Task: estimate the ML-DFT (r2SCAN) result for Mg6AuN3 [P21/m].
Answer: cohesive energy including spin-orbit coupling 3.44 eV atom⁻¹

Task: estimate the ML-DFT (r2SCAN) result for Al2Fe2Co3Ge3Pt6 [P-6m2, hexagonal].
Answer: cohesive energy including spin-orbit coupling 4.92 eV atom⁻¹

Task: estimate the ML-DFT (r2SCAN) result for ScSb [P-6m2, hexagonal].
Answer: cohesive energy including spin-orbit coupling 4.27 eV atom⁻¹

Task: estimate the ML-DFT (r2SCAN) result for Ruddlesden–Popper Ba3Zr2O7.
Answer: cohesive energy including spin-orbit coupling 6.58 eV atom⁻¹

Q: What does ML-DFT (r2SCAN) give for Y2Mg4ZrSnO12 [Cmcm, orthorhombic]?
A: The cohesive energy including spin-orbit coupling is 5.80 eV atom⁻¹.

Q: What does ML-DFT (r2SCAN) give for Ti5Mo3Fe11 [P-6m2, hexagonal]?
A: The cohesive energy including spin-orbit coupling is 4.83 eV atom⁻¹.

Q: What does ML-DFT (r2SCAN) give for SnNiSb2 [R3m]?
A: The cohesive energy including spin-orbit coupling is 3.24 eV atom⁻¹.

Task: estimate the ML-DFT (r2SCAN) result for Ag4WO5 [C2/c, monoclinic].
Answer: cohesive energy including spin-orbit coupling 4.36 eV atom⁻¹

Q: What does ML-DFT (r2SCAN) give for AuAl3Sn2O8 [R3m, rhombohedral]?
A: The cohesive energy including spin-orbit coupling is 5.43 eV atom⁻¹.

Task: estimate the ML-DFT (r2SCAN) result for RbCa2ReO6 [P21/c, monoclinic].
Answer: cohesive energy including spin-orbit coupling 5.45 eV atom⁻¹

Q: What does ML-DFT (r2SCAN) give for TaAuGa [P-42m, tetragonal]?
A: The cohesive energy including spin-orbit coupling is 4.71 eV atom⁻¹.

Q: What does ML-DFT (r2SCAN) give for Zr2RuAg [P4/mmm, tetragonal]?
A: The cohesive energy including spin-orbit coupling is 5.40 eV atom⁻¹.

Q: What does ML-DFT (r2SCAN) give for Li8LaInPo2O12 [C2/c, monoclinic]?
A: The cohesive energy including spin-orbit coupling is 4.16 eV atom⁻¹.

Q: What does ML-DFT (r2SCAN) give for Bi2Ir3PtSn4 [P-4m2, tetragonal]?
A: The cohesive energy including spin-orbit coupling is 4.17 eV atom⁻¹.

Task: estimate the ML-DFT (r2SCAN) result for ScAu6Zn5 [Cmmm, orthorhombic].
Answer: cohesive energy including spin-orbit coupling 3.08 eV atom⁻¹

Q: What does ML-DFT (r2SCAN) give for Eu3Gd3CoRhO14 [P-1, triclinic]?
A: The cohesive energy including spin-orbit coupling is 5.78 eV atom⁻¹.

Task: estimate the ML-DFT (r2SCAN) result for La3Pd2Si2As3 [I4/mmm].
Answer: cohesive energy including spin-orbit coupling 4.96 eV atom⁻¹

Task: estimate the ML-DFT (r2SCAN) result for Sr2Ca2Al2PdAu [Amm2, orthorhombic].
Answer: cohesive energy including spin-orbit coupling 3.37 eV atom⁻¹

Task: estimate the ML-r2SCAN+rVV10 result for Sb2At2F11 [C2, monoclinic].
Answer: cohesive energy including spin-orbit coupling 3.15 eV atom⁻¹

Q: What does ML-DFT (r2SCAN) give for La3SrB [P-3m1, trigonal]?
A: The cohesive energy including spin-orbit coupling is 3.88 eV atom⁻¹.

Task: estimate the ML-DFT (r2SCAN) result for SrTi4Al3 [R-3m, rhombohedral].
Answer: cohesive energy including spin-orbit coupling 4.13 eV atom⁻¹

Task: estimate the ML-DFT (r2SCAN) result for TaMnGa [Fm-3m, cubic].
Answer: cohesive energy including spin-orbit coupling 4.63 eV atom⁻¹

Q: What does ML-r2SCAN+rVV10 give for Al4Sb [Cmce, orthorhombic]?
A: The cohesive energy including spin-orbit coupling is 3.38 eV atom⁻¹.

Task: estimate the ML-DFT (r2SCAN) result for Ca2Ir4Ge3Bi [P-4m2].
Answer: cohesive energy including spin-orbit coupling 4.78 eV atom⁻¹

Task: estimate the ML-r2SCAN+rVV10 result for Al3InPd3AuSe8 [R-3m, rhombohedral].
Answer: cohesive energy including spin-orbit coupling 3.87 eV atom⁻¹

Q: What does ML-r2SCAN+rVV10 give for PdCuMn [C2/m, monoclinic]?
A: The cohesive energy including spin-orbit coupling is 4.26 eV atom⁻¹.

Task: estimate the ML-DFT (r2SCAN) result for NdRuIrZn [F-43m].
Answer: cohesive energy including spin-orbit coupling 4.66 eV atom⁻¹

Task: estimate the ML-DFT (r2SCAN) result for Y7Ir2Zn2 [Imm2, orthorhombic].
Answer: cohesive energy including spin-orbit coupling 4.54 eV atom⁻¹

Q: What does ML-DFT (r2SCAN) give for SrHfRh [P4/nmm, tetragonal]?
A: The cohesive energy including spin-orbit coupling is 4.85 eV atom⁻¹.

Task: estimate the ML-r2SCAN+rVV10 result for KCdAuSe3 [P-1, triclinic].
Answer: cohesive energy including spin-orbit coupling 2.93 eV atom⁻¹

Q: What does ML-DFT (r2SCAN) give for Ra2Sc5In3O2 [I4/mmm]?
A: The cohesive energy including spin-orbit coupling is 4.33 eV atom⁻¹.

Q: What does ML-DFT (r2SCAN) give for Li2TaVS4 [P-6m2, hexagonal]?
A: The cohesive energy including spin-orbit coupling is 4.82 eV atom⁻¹.